Estimates, from a fitted model

ML-estimated elastic modulus [GPa]
Nb0.83Ti0.17C0.97 is 498
SrAl2H14N2 is 46.8
Nd2Zr is 52
Ru3Pd is 361
Ag3Pd5 is 127
MgP2 is 68
Hf2SiSn is 172
Ba3TiI2O10 is 81
HfZrTaNbNi4 is 156
Fe4Ga2ZnAs is 162
orthorhombic Al9WO4N3 (Pnma, No. 62) is 243
CeDy0.2Er0.8S3 is 91
Al126Fe13 is 143
Eu3Ga15Rh2 is 102
Nb5.49Fe7.51 is 236
Tb2Si4Ir3 is 195
Tm2Zr2O7 is 236
AgCrGaO5 is 66
P0.8Zr0.2N is 184
Gd3O7Ta is 195
Co6GeAu5 is 142
Hf3.2N0.8 is 205
orthorhombic Cu2Ga0.29Ge0.71Se3 (Imm2, No. 44) is 64
BaLaGe3 is 75